These calculated values have been blurred a little, so none is exact

We ran approximate HSE06 on the B monovacancy and the C_N substitutional defect on neighbouring sites in cubic BN (remark: C_N–v_B(-3) may not be converged; C_N–v_B can rearrange into a lower defect) and found that its depth of the -2/-3 level below the CBM is 1.7 eV.

When a complex of Mg occupying one Si site and one B atom in place of a host Si atom at nearest-neighbour separation in 4H-SiC is calculated with approximate HSE06 (remark: B_Si–Mg_Si can rearrange into a lower defect), the binding energy (positive if they attract) (B_Si(-1) + Mg_Si(0) → B_Si–Mg_Si(-1)) is 0.12 eV.

We ran approximate HSE06 on Si replacing a Hf atom next to a vacant Hf site in polar orthorhombic HfO2 (Pca21) (remark: the host may rearrange around Si_Hf–v_Hf(0); v_Hf(0) can rearrange into a lower defect; the host may rearrange around v_Hf(0); v_Hf can rearrange into a lower defect) and found that its neutral-state association energy is 1.22 eV.

When the Ga_Si-Sn_Si complex in quartz (SiO2) (P3221) is calculated with approximate HSE06, the reaction energy gain for Ga_Si(0) + Sn_Si(0) → Ga_Si–Sn_Si(0) is -0.02 eV.